Crystal, Space group, Method, States at the Fermi level [per eV per atom]
Cu1 Sb2 Ti2, "P63mc, no. 186", ML-r2SCAN+rVV10, 0.479
B4 La1 Mn1, "Pbam, no. 55", ML-r2SCAN meta-GGA, 0.263
Ag1 Co2 Ir9, "P4/mmm, no. 123", ML-r2SCAN meta-GGA, 0.89
Au8 Eu1 Ge1 Mg2, "Cmcm, no. 63", ML-r2SCAN meta-GGA, 0.356
TaIrAl2, P4/mmm, ML-r2SCAN meta-GGA, 0.263
Co5 Ir1, "Cm, no. 8", ML-r2SCAN meta-GGA, 0.81
Be3 Pt3 Sc1 Zn3 Zr2, "R-3m, no. 166", ML-r2SCAN meta-GGA, 0.493
Al1 Hf3 Mn4 Nb2 Ta6, "P4/mmm, no. 123", ML-r2SCAN meta-GGA, 0.658
Ga1 Rh2 Y2, "P4/mbm, no. 127", ML-r2SCAN meta-GGA, 0.544
Ge6 Nb4 Ni5 Pd3 Sn5, "C2/m, no. 12", ML-r2SCAN meta-GGA, 0.427
Cu1 Mg1 Pt1 Zr1, "F-43m, no. 216", ML-r2SCAN meta-GGA, 0.639
Ag1 Pd5, "Cmmm, no. 65", ML-r2SCAN meta-GGA, 1.21
Ca11 Co4 Ni9, "Cmmm, no. 65", ML-r2SCAN meta-GGA, 0.469
HfZrMoPt, P4mm, ML-r2SCAN meta-GGA, 0.623
Pd3RhIn3Ge2, P-62m, ML-r2SCAN meta-GGA, 0.326
Mg1 N1 Sb2 Sc4, "R3m, no. 160", ML-r2SCAN meta-GGA, 0.553